These calculated values have been blurred a little, so none is exact

approximate HSE06 run on monoclinic HfO2, Ca on Hf's site next to In on Hf's site (remark: the host may rearrange around Ca_Hf–In_Hf(-1); the host may rearrange around Ca_Hf(0)) finished: binding energy of the -1 complex = 0.73 eV